Estimates for ideal, clean interfaces

Crystal	Functional	Remark	Work of separation (WoS) [J/m²]
tetragonal NbAs(001)/orthorhombic BaI2(100) interface	ML-predicted r2SCAN+rVV10	this method failed a lab check: work of separation	0.75